Surrogate-model predictions

A complex of the B_Ge substitutional defect and the Mn_i defect at nearest-neighbour separation in SiGe, ordered as zinc blende (the real alloy is random) was studied in ML-predicted HSE06, where its binding energy, neutral complex from neutral partners equals 1.35 eV.
Within estimated HSE06, Br on O's site next to a vacancy of O in tetragonal SrTiO3 is found to have a binding energy with pair and constituents neutral of 0.16 eV.
Within ML-predicted HSE06, the Ni_Hf-W_Hf complex in polar orthorhombic HfO2 is found to have a pair binding energy for a Fermi level at the conduction band's bottom of -1.37 eV.
One Li atom in place of a host Si atom in the first coordination shell of Re occupying one Si site in ZrSiO4 (space group I41/amd) was studied in ML-estimated HSE06, where its Fermi-level-dependent binding energy at mid-gap equals 1.91 eV.
The V_Zn defect and P at a site normally held by In on neighbouring sites in crystalline InGaZnO4, with Ga and Zn ordered in rows was studied in surrogate HSE06, where its E_B (neutral) equals 4.9 eV.
The 1NN complex of Y substituting for Zr with the Te_O substitutional defect in HfZrO4 (space group Pc) (an ordered alloy) was studied in ML-estimated HSE06, where its binding energy (positive if they attract) (Te_O(+6) + Y_Zr(+1) → Te_O–Y_Zr(+7)) equals 1.62 eV.
Sc on Si's site next to a vacancy of Si in β-Si3N4 was studied in estimated HSE06, where its complex binding energy, Sc_Si(-1) + v_Si(-3) → Sc_Si–v_Si(-4) equals -0.81 eV.
Bi on Si's site next to Pd on Si's site in diamond cubic Si was studied in ML-estimated HSE06, where its binding energy of the 0 complex equals 0.57 eV.
Within ML-estimated HSE06, interstitial lithium next to an oxygen interstitial in monoclinic Ga2O3 is found to have a neutral-state association energy of 1.56 eV.
A nearest-neighbor pair of interstitial C and substitutional Se on the As sublattice in cubic BAs was studied in ML-predicted HSE06, where its complex binding energy, Se_As(+1) + C_i(0) → Se_As–C_i(+1) equals 0.47 eV.
The Ga_N-Nb_Ga complex in wurtzite GaN (space group P63mc) was studied in estimated HSE06, where its binding energy (positive if they attract) (Ga_N(+4) + Nb_Ga(+2) → Ga_N–Nb_Ga(+6)) equals -2.13 eV.
Within surrogate HSE06, the Ge_B substitutional defect immediately neighbouring one H atom in an interstitial position in h-BN (space group P63/mmc) is found to have an energy released by the reaction Ge_B(+1) + H_i(+1) → Ge_B–H_i(+2) of -0.7 eV.
As substituting for O paired with the Y-on-Sc substitution at nearest-neighbour distance in cubic Sc2O3 (space group Ia-3) was studied in ML-predicted HSE06, where its E_B (neutral) equals 0.15 eV.
Substitutional Ti on the Zr sublattice beside Fe replacing a Zr atom in monoclinic ZrO2 was studied in estimated HSE06, where its energy lowering upon pairing, Fe_Zr(-2) + Ti_Zr(0) → Fe_Zr–Ti_Zr(-2) equals 0.19 eV.
Substitutional Ca on the In site and a single C atom replacing P on neighbouring sites in zinc-blende InP was studied in estimated HSE06, where its binding energy with pair and constituents neutral equals 0.14 eV.
Within ML-predicted HSE06, substitutional Fe on the Al sublattice paired with Sb on the Al site in α-Al2O3 is found to have a binding energy of the pair in charge state +2 of 0.11 eV.